ML-DFT-r2SCAN predicts that Ir3Ge (I4/mmm) has a reflectance (dip in reflectance) of 58 %.
ML-DFT-r2SCAN gives La2Ca2Zn3 (R-3m) an interband ε2 (1 eV) of 37.